None of the values below was calculated or measured; each is a machine-learned estimate of what the named method would yield. Some random noise has been added.

This section concerns one F atom in an interstitial position and the Fe_Ga substitutional defect on neighbouring sites in Ga2O3 (C2/m), whose neutral complex binding energy in ML-estimated HSE06 is 1.2 eV.
For the pair dissociation energy (energy needed to split the neutral pair into isolated neutral defects) for one Na atom in place of a host In atom directly beside the Bi_O substitutional defect in crystalline InGaZnO4, with Ga and Zn ordered in rows, the ML-estimated HSE06 value is 3.4 eV.
Q: What is the ML-estimated HSE06 binding energy for a single Hf vacancy directly beside one P atom in place of a host Si atom in HfSiO4 (I41/amd) (remark: all defects neutral)? A: about 5.8 eV.
The short answer is that the ML-estimated HSE06 binding energy for the Al monovacancy paired with substitutional In on the Al site at nearest-neighbour distance in AlAs (remark: all defects neutral) is 0.4 eV.
For the pairwise binding energy of a complex of the Na-on-Si substitution and a single Cr interstitial at nearest-neighbour separation in SiC (F-43m) (remark: all defects neutral), ML-estimated HSE06 yields 3.84 eV.
For the pair binding strength (energy by which the neutral pair lies below its separate neutral constituents) for the nearest-neighbour pair of one B atom in an interstitial position and substitutional S on the O site in rutile GeO2, the ML-estimated HSE06 value is -0.1 eV.
For the pairing energy (isolated neutral defects minus neutral pair, positive if bound) for a single Co interstitial and the In vacancy in adjacent positions in the In0.5Ga0.5As, with In and Ga in alternate (001) planes (the real alloy is mostly random) lattice, the ML-estimated HSE06 value is 2.9 eV.
The table lists the ML-estimated HSE06 pair binding strength (energy by which the neutral pair lies below its separate neutral constituents) for monolayer WSe2 with the Cl-on-Se substitution sitting right next to one Na atom adsorbed on the sheet as 1.1 eV.
As for an added Mo atom on top of the layer and Sb at a site normally held by Mo side by side in monolayer MoTe2, the binding energy (energy released when two neutral defects form a neutral pair) with ML-estimated HSE06 comes out at 2.8 eV.
In ML-estimated HSE06, the pair stabilization energy (energy saved by combining two neutral defects into a neutral complex) associated with one Hf atom in an interstitial position as a nearest neighbour of an interstitial Nb atom in orthorhombic Si2N2O is about 2.0 eV.
When a pair of adjacent defects in zircon, ZrSiO4 comprising Sc occupying one Zr site and one As atom in place of a host O atom (remark: all defects neutral) is treated with ML-estimated HSE06, the defect-pair binding energy is about 1.60 eV.
Method: ML-estimated HSE06; property: defect-defect binding energy; structure: a pair of adjacent defects in SnO2 comprising B occupying one Sn site and one Cu atom in an interstitial position (remark: all defects neutral); value: 4.67 eV.
